The following values are all machine-learning estimates of the named functional's results, rather than calculations or measurements. Some random noise has been added.

Our surrogate HSE06 estimate of the complex binding energy (neutral pair from neutral constituents, positive means attraction) for Si on Se's site next to interstitial vanadium in 2H-WSe2 (P63/mmc) is about 2.6 eV.
If you need the binding energy (isolated defects minus complex) for neutral pair from neutral constituents for a Cl dopant on an O site paired with a Nb interstitial (Cl_O–Nbᵢ) in C-type yttrium(III) oxide, surrogate HSE06 gives about -0.6 eV.
For a defect pair of a substitutional P impurity at the Hf site and a Zr interstitial (P_Hf–Zr_i) in zircon-type HfSiO4, surrogate HSE06 gives the binding energy (positive if they attract) (between neutral defects) as about 6.7 eV.
For a complex of a chlorine dopant on an arsenic site and a selenium dopant on an arsenic site in CuAu-type InGaAs2 (chemically ordered alloy), the association energy for neutral pair from neutral constituents (energy released on pairing) at the surrogate HSE06 level of theory is -0.1 eV.
The table lists the surrogate HSE06 E_b (neutral pair from neutral constituents, energy released on pairing) for a pair made of As at the O position and As at the Sn position in rutile tin(IV) oxide as 2.2 eV.
Within the surrogate HSE06 approximation, the E<sub>bind</sub> (neutral pair from neutral constituents, > 0 is attractive) for a manganese–rhenium defect pair (Mn<sub>i</sub>–Re<sub>Zn</sub>) in ZnTe takes the value 2.8 eV.
The surrogate HSE06 binding energy (positive if they attract) (between neutral defects) for a vacancy of O next to vanadium on Ti's site in rutile TiO2 (P42/mnm) is about -0.2 eV.
Method: surrogate HSE06; property: binding energy (positive if they attract) (between neutral defects); structure: the (Sb<sub>O</sub> + Li<sub>i</sub>) complex in quartz-type germanium dioxide; value: about 2.2 eV.
In the surrogate HSE06 description of P_Y–Co_i in cubic Y2O3 (Ia-3), the binding energy (positive if they attract) (between neutral defects) is about 3.7 eV.
Property: binding energy of the complex for neutral pair from neutral constituents (> 0 is attractive); system: Bi on La's site next to interstitial vanadium in hexagonal La2O3 (P-3m1); surrogate HSE06 value: 2.1 eV.
Method: surrogate HSE06; property: binding energy of the complex for neutral pair from neutral constituents (positive means attraction); structure: a hafnium dopant on a boron site paired with a selenium dopant on an arsenic site in zinc-blende boron arsenide; value: 0.6 eV.
